Estimates, from a fitted model

For each compound: ML-estimated elastic constant C11 [GPa]; ML-estimated formation enthalpy [eV/atom]; ML-estimated average volume per atom [Å³ per atom]; ML-estimated thermal conductivity [W/(m K)]; ML-estimated volume modulus [GPa]
Ir23Ni54Mn23: 261 -0.16 12.45 44.4 194
K2AgBiCl6: 40.3 -1.45 29.3 0.422 25.4
AgMnF3: 119 -2.23 13.44 1.72 77
Im-3m Ti0.38Mo0.62: 306 -0.11 15.82 42.9 200
Nb0.4Mo0.6: 385 -0.12 16.38 125 227
Fd-3m Mn2Gd2O7: 320 -2.88 11.33 4.12 205
Yb4Ba3Te9: 69 -1.72 35.3 0.86 38.3
Co2LuB2C: 319 -0.49 10.46 24.0 211
Pt3GdAl9: 205 -0.78 17.06 20.5 126
P63/mmc PrTeF: 127 -2.87 23.0 2.27 74
CaGaAgOF4: 112 -2.76 13.20 1.45 76
Rh2B: 349 -0.26 11.39 20.0 248
K3HfF7: 63 -3.58 16.67 1.18 31.7
GaLuLi2B2: 174 -0.43 13.63 20.0 83
Cu2Sc3Cs11Br18Cl6: 24.5 -1.95 35.7 0.474 14.3
NaZr3: 113 0.03 24.5 16.6 60